Formula, Symmetry, Case, Theory, Remark, Result
BiZn2O2(PO4), No. 62, "zinc diffusing interstitially, ion charge: 2, path: the easiest", ML-HSE06 on a learned potential's paths, -, migration barrier 0.5 eV
film of YZn(100) [Pm-3m] on BaHfN2(001) [P4/nmm], -, -, ML-r2SCAN+rVV10, this method failed a lab check, work of separation 1.3 J/m²
Li3In2BiTe6(100) surface, No. 122, -, ML-r2SCAN, -, ionization potential 5.6 eV
FeNi3(110) [Pm-3m] deposited on GaAs(100) [F-43m], -, -, ML-r2SCAN+rVV10 with HSE06 band edges, this method failed a lab check, electron barrier 1.0 eV
amorphous Ti0.8Y0.2O1.9/4H-SiC insulator-semiconductor interface, -, -, ML-r2SCAN with hybrid band edges, a learned potential made the glass; this method failed a lab check, electron barrier -0.4 eV
ZnIn2, No. 225, "V_Zn (q = 0) defect, in the zinc-rich limit", ML-r2SCAN, -, defect formation energy 0.1 eV
"film of GaP(110) [F-43m] on SrS2(001) [I4/mcm], fit 2", -, -, ML-r2SCAN+rVV10, this method failed a lab check, work of separation 1.1 J/m²
YZn3Al, No. 107, -, ML-r2SCAN+rVV10, -, shear modulus 48 GPa
Sr, Im-3m, dilute W solute, ML-r2SCAN, -, heat of solution from its element 2.6 eV
Ce9Y3Cu16Ge16, No. 79, -, ML-r2SCAN, -, plasma frequency 1.6 eV
BiPd2O4, No. 88, -, ML-HSE06, -, estimated band gap 0.0 eV
1L α-In2Se3 (tetrahedral In down) on an As(01-12) electrode, -, -, ML-r2SCAN+rVV10 with HSE06 band edges, this method failed a lab check, electron barrier 0.5 eV
Au(001) on Sc-ended ScB2(0001) (aluminium diboride structure), -, -, ML-r2SCAN+rVV10, this method failed a lab check, work of separation 4.1 J/m²
In2SSe2(010) surface, No. 9, -, ML-r2SCAN+rVV10, -, ionization potential 6.0 eV
Hf2Ni–GaN(0001) interface, -, -, ML-r2SCAN, -, interface energy -2.2 J/m²
Pb(100) [Fm-3m] deposited on AgInSe2(110) [I-42d], -, -, ML-r2SCAN+rVV10 with HSE06 band edges, this method failed a lab check, electron barrier -0.1 eV